Neural-network predictions for known or invented materials (not simulated directly):

We ran ML-r2SCAN meta-GGA on Sn9Si2BiAs6(010) surface [No. 44] and found that its E_ads of OH (r2SCAN) is -0.17 eV.
We ran an ML model of the study of adsorption in HSE06 (starting from r2SCAN's structures) on the (20-21) surface of TbPt2Sn [P63/mmc] and found that its DFT-HSE06 adsorption energy of atomic hydrogen is -0.58 eV.
When Nb3Cu2Pb2(100) surface [No. 65] is calculated with an ML model of the study of adsorption in HSE06 (starting from r2SCAN's structures), the DFT-HSE06 adsorption energy of atomic hydrogen is -0.33 eV.
We ran ML-r2SCAN meta-GGA on ordered Hf0.5Ti0.5O2(001) surface [No. 18] and found that its adsorption energy E_ads of O at the r2SCAN level is 3.04 eV.